crystal & method & remark & density [g/cm3] \\
\hline
amorphous Sb10Te86S4 & ML-r²SCAN+rVV10 & a learned potential made the glass & 5.73 \\